## BaTiF6(01-12)/CeO2(111) heterostructure
ML-r2SCAN+rVV10 with HSE06 band edges results
conduction offset (film less substrate): 0.07 eV